formula; symmetry; system; method; remark; result
amorphous Si0.54La0.31Y0.15O1.77; -; -; ML-r2SCAN; a learned potential made the glass; formation energy -3.34 eV/atom
bilayer TaTe; -; -; ML-r2SCAN+rVV10; this method failed a lab check; work of separation 0.419 J/m²
InP–AlAsSb (56.25% Sb) heterointerface, (110) orientation, at the in-plane lattice constant of AlAs0.5Sb0.5; -; -; ML-HSE06 + SOC; this method failed a lab check; hole barrier from the first layer into the second -0.46 eV
BaSb2SiSe4; C2221, no. 20; (130)-oriented surface; ML-r2SCAN+rVV10; -; ionization energy 4.71 eV
Sr2LiBiS4; P2/m; -; ML-r2SCAN+rVV10; -; hole mass 0.88 m_e
amorphous AlBSiOxNy (Al:B:Si = 69:20:11, O:N = 64:36); -; -; ML-r2SCAN+rVV10; a learned potential made the glass; density 2.90 g/cm³
Y2Pd2Si; P4/mbm, no. 127; (201)-oriented surface; ML-r2SCAN; -; adsorption energy of H by r2SCAN -0.71 eV
LiZnIn5Pt2Se11; Cm; -; ML-r2SCAN+rVV10; -; estimated band gap 0.32 eV
AgFeO2; R-3m, no. 166; O monovacancy; ML-HSE06; further charges may be stable; transition level above valence band (+1/0) 1.21 eV
Zr2Ga3SiN7; P-1, no. 2; -; ML-r2SCAN; -; formation energy -1.08 eV per atom
interface between a-Zr0.9Ta0.1O2.05 and 4H-SiC; -; -; ML-r2SCAN with hybrid band edges; "a learned potential made the glass; this method failed a lab check"; electron barrier 0.30 eV
a-SiO2/a-HfO2 (oxide layer: 50% Ca + 50% Sm); -; -; ML-r2SCAN; "a learned potential made the glass; this method failed a lab check; the HfO2 is largely crystalline"; threshold shift -0.722 V
Ba3Ra2Sr5S10; P63mc; -; ML-r2SCAN; -; electronic permittivity by r2SCAN 4.41
amorphous As0.39Te0.22Se0.1S0.29; -; -; ML-r2SCAN with HSE06's shift; "a learned potential made the glass; this method failed a lab check"; estimated Tauc gap 1.19 eV
RbLaO2(0001)/NaBr(100) interface; -; -; ML-r2SCAN+rVV10 with HSE06 band edges; -; valence offset (film less substrate) 4.40 eV
Pr3Pd6Sb5; F-43c; (331) surface; ML-r2SCAN; -; surface energy 0.98 J/m²